Learned estimates of DFT results for real and hypothetical materials (not first-principles results):

Compound; Symmetry; Method; Bulk modulus B [GPa]
triclinic RbNbB2O6; P1; ML-r2SCAN meta-GGA; 49.4
C8H11ClN4S; P-1; ML-r2SCAN+rVV10; 12.9
tetragonal Mg4Zn4IrPdPt8; I4/mmm; ML-r2SCAN meta-GGA; 178
orthorhombic Al2RhS4; Imma; ML-r2SCAN meta-GGA; 101
SrSn5; Immm; ML-r2SCAN meta-GGA; 43.0
orthorhombic Cs2PbTe4; Pnma; ML-r2SCAN+rVV10; 16.9
trigonal YHf15Ti16Al16; P-3m1; ML-r2SCAN meta-GGA; 113
orthorhombic Sc2WN4; Pmma; ML-r2SCAN meta-GGA; 174
orthorhombic Hf9Zn9Co3Pd3Pt7; Pmmm; ML-r2SCAN meta-GGA; 166
monoclinic Cu4Mn3FeIn8O20; Pm; ML-r2SCAN+U; 154
cubic Al7SiSn8Pt16; F-43m; ML-r2SCAN meta-GGA; 152
hexagonal Ti3PdAl3Ge2; P-62m; ML-r2SCAN meta-GGA; 131
ScLa2Mg9; R-3m; ML-r2SCAN meta-GGA; 39.3
monoclinic Ba3CaMgSi2N6; Pc; ML-r2SCAN meta-GGA; 89
orthorhombic Ga2HfTaN5; Cmc2_1; ML-r2SCAN meta-GGA; 194
trigonal ordered TiSb0.5As0.25P0.25; P-3m1; ML-r2SCAN meta-GGA; 116
hexagonal Ca3PdGa3Sn2; P-62m; ML-r2SCAN meta-GGA; 58
ScPt9Sn2; P4/mmm; ML-r2SCAN meta-GGA; 221
hexagonal BaHfC3; P6_3/mmc; ML-r2SCAN meta-GGA; 118
hexagonal ordered HfSb0.5As0.5; P6_3/mmc; ML-DFT (PBEsol); 123
Ca3Ac2MgTiS9; C2/m; ML-r2SCAN meta-GGA; 62
cubic Ra2PtP; Fm-3m; ML-r2SCAN+rVV10; 47.7
trigonal V2Al; P-3m1; ML-r2SCAN meta-GGA; 131
monoclinic Sc6Zr2NS3; C2/m; ML-r2SCAN meta-GGA; 99
monoclinic Sc4As2S3; C2; ML-r2SCAN+rVV10; 75
cubic Sr2BiAlO6; Fm-3m; ML-r2SCAN+U; 158
rhombohedral TlBSe5; R3; ML-r2SCAN meta-GGA; 15.5
HgSbP; R3m; ML-r2SCAN meta-GGA; 19.1
CaIrTeO6; P-31c; ML-r2SCAN meta-GGA; 114
trigonal CoRhIn2; P-3m1; ML-r2SCAN+rVV10; 129
hexagonal ordered NbSe0.25S0.75; P-6m2; ML-r2SCAN+D4; 173
monoclinic Sr4MgIn; C2/c; ML-r2SCAN meta-GGA; 17.7